formula  functional  remark  work of separation [J/m2]
Al₃Sc(111)/VB(111) interface  ML-r2SCAN+rVV10  this method failed a lab check  3.4
V(110)/MoB(110) interface  ML-r2SCAN+rVV10  this method failed a lab check  5.1
CuZn(110) on ZnF2(110) (rutile structure)  ML-r2SCAN+rVV10  this method failed a lab check  0.6
La(111)/Ti₅Si₃(101̄0) interface  ML-r2SCAN+rVV10  this method failed a lab check  2.7
Re(0001)/Ni₂Si(100) interface  ML-r2SCAN+rVV10  this method failed a lab check  4.4
Cu(001)/Mo-terminated Mo₂B(001) interface  ML-r2SCAN+rVV10  this method failed a lab check  4.1
CoAl(110)/HfSi₂(101) interface  ML-r2SCAN+rVV10  this method failed a lab check  3.3
La(111)/VSi₂(112̄1) interface  ML-r2SCAN+rVV10  this method failed a lab check  2.8
Cu(001)/VC(110) interface  ML-r2SCAN+rVV10  this method failed a lab check  3.6
Cr(110)/Ti-terminated Ti₅Si₃(101̄1) interface  ML-r2SCAN+rVV10  this method failed a lab check  3.6
In(101)/Ti-terminated PbTiO₃(100) interface  ML-r2SCAN+rVV10  this method failed a lab check  0.7
Mg(0001)/MgTiO₃(0001) interface  ML-r2SCAN+rVV10  this method failed a lab check  1.1
AgMg(110)/ScPO₄(100) interface  ML-r2SCAN+rVV10  this method failed a lab check  0.7
Zn(0001)/Sr-terminated SrHfO₃(010) interface  ML-r2SCAN+rVV10  this method failed a lab check  0.8
Cu(001)/baddeleyite-type ZrO₂(1̄11) interface  ML-r2SCAN+rVV10  this method failed a lab check  1.1
Zn(0001)/Si-terminated Mo₅Si₃(110) interface  ML-r2SCAN+rVV10  this method failed a lab check  1.7